Machine-learning estimates, not calculations

Formula; Case; Theory; Binding energy for W_Hf(+2) + Fe_i(+3) → W_Hf–Fe_i(+5) [eV]
Hf0.5Zr0.5O2 in hafnia's polar orthorhombic form, with Hf and Zr in alternate (001) planes; tungsten replacing a hafnium atom next to interstitial iron; estimated HSE06; -0.66